Surrogate-model predictions

3C-silicon carbide, vanadium substitutional on C neighboring a Mg substitutional on C; estimated hybrid DFT (HSE06) (remark: shallow levels aren't counted); (0/−) CTL below the CBM 0.73 eV